Surrogate-model predictions

ML-predicted r2SCAN+rVV10 gives a rhombohedral As(0001)/Mn5Si3-type Ti5Si3(0001) stack a work of separation of 2.3 J/m2.

ML-predicted r2SCAN+rVV10 gives a trigonal Ag2F(01-11)/orthorhombic GdAlO3(100) stack (remark: this method failed a lab check: work of separation) a work of separation of 1.93 J/m2.

ML-predicted r2SCAN+rVV10 predicts that a hexagonal TaSi2(10-10)/hexagonal V2AlC(0001) stack has a work of separation of 4.55 J/m2.

ML-predicted r2SCAN+rVV10 predicts that a tetragonal MnPd(110)/hexagonal GaN(10-10) stack (remark: this method failed a lab check: work of separation) has a work of separation of 2.2 J/m2.

ML-predicted r2SCAN+rVV10 gives La(001) on V-ended V2AlC(0001) (211 MAX structure) (remark: this method has passed no lab check, and failed one on pairs that react) a work of separation of 2.83 J/m2.

ML-predicted r2SCAN+rVV10 predicts that an α-Co2Si(001)/tetragonal SrAu2O4(100) stack (remark: this method failed a lab check: work of separation) has a work of separation of 3.07 J/m2.

ML-predicted r2SCAN+rVV10 predicts that Rh(001) on Ti-ended Ti5Si3(10−11) (Mn5Si3 structure) (remark: this method has passed no lab check, and failed one on pairs that react) has a work of separation of 5.87 J/m2.

ML-predicted r2SCAN+rVV10 gives a L12 TmIn3(100)/tetragonal TiAlN2(001) [rock salt (100)] stack a work of separation of 1.73 J/m2.